Estimated by a model fitted to DFT

compound  functional  remark  work of separation [J/m²]
LiTl(110) on top of CoGe₂(110)  surrogate r2SCAN+rVV10  -  1.74
ZrC(100) on top of ZnGeN₂(010)  surrogate r2SCAN+rVV10  this method failed a lab check: work of separation  1.81
fcc Co(100) on top of Hf₃Si₂(100)  surrogate r2SCAN+rVV10  -  4.29
Fm-3m ZrB12(100) on I4/mmm In(110)  surrogate r2SCAN+rVV10  -  2.02
Fm-3m Pt(110) on P63/mmc Co(10-10)  surrogate r2SCAN+rVV10  -  4.92
Mg(0001) on top of Li₂CN₂(101)  surrogate r2SCAN+rVV10  this method failed a lab check: work of separation  0.25
CuAu(001) on top of TiAlN₂(110) [rock salt (100)]  surrogate r2SCAN+rVV10  -  2.61
P63/mmc Zr(10-10) on I41md TaP(103)  surrogate r2SCAN+rVV10  -  4.34
Cu(100) on top of TaAs₂(201̄)  surrogate r2SCAN+rVV10  -  2.45
TaRu(110) on top of Y₃Ge₅(010)  surrogate r2SCAN+rVV10  -  3.03
P63/mmc Ru(0001) on P63/mcm Hf5Al3N(0001)  surrogate r2SCAN+rVV10  -  4.73
TbMg(100) on top of K₂S(111)  surrogate r2SCAN+rVV10  this method failed a lab check: work of separation  0.55
PdAs₂(111) on top of TiRu(111)  surrogate r2SCAN+rVV10  -  4.24
Bi₂Al₄O₉(100) on top of K₂Te(110)  surrogate r2SCAN+rVV10  -  0.82
ThSe(100) on top of ZnF₂(100)  surrogate r2SCAN+rVV10  this method failed a lab check: work of separation  1.11
P-6m2 TaN(10-10) on P63/mmc MnBi(10-10)  surrogate r2SCAN+rVV10  -  1